Properties predicted by machine learning for materials that may not exist (not simulated directly):

At the ML-DFT (r2SCAN) level, Cd3SrPb2O6 (P-3m1) shows a m<sub>e</sub>* in the ab plane of 0.51 m_0.

According to ML-DFT (r2SCAN), Cu<sub>2</sub>LaAlO<sub>2</sub>S<sub>2</sub> (C2) has a F<sub>vib</sub>(200 K) of 29.3 meV atom⁻¹.

According to ML-DFT (r2SCAN), La<sub>2</sub>PtSi<sub>3</sub> (Pmm2) (remark: probably metallic, and in good metals electrons carry most of the heat) has a κ<sub>min</sub> of 0.763 W/(m K).

At the ML-DFT (r2SCAN) level, LaTi<sub>2</sub>Au<sub>3</sub> (P4/mmm) shows a cohesive energy with SOC of 4.59 eV/atom.